Estimates, from a fitted model

# ML-estimated bandgap [electron-volts]; ML-estimated linear coefficient of thermal expansion [10⁻⁶/K]
Li0.08Ti0.92O2: 3.3, 7.6
BiPS3: 1.6, 16.3
Sr4BiSbTe: 1.0, 16.5
LiHo(Te2O5)2: 3.9, 16.3
K2Mg2S3: 3.9, 20.6
CsTa3S2O12: 3.9, 9.8
NdV2HoO8: 3.6, 4.6
LaBiSTeO: 0.38, 15.7
O0.75N0.25: 3.5, 34.8
Ge0.05Sn5.95S7: 1.2, 14.7
K3HoGe2Se7: 2.2, 20.7
cobalt thiogallate: 1.9, 11.1
Cmcm CsSmCdSe2.95Yb0.05: 2.5, 19.5
AlH9N3Cl3: 6.4, 28.3
K3Ga3Sn7S20: 2.6, 14.1
K0.6Rb0.4I: 5.7, 40.9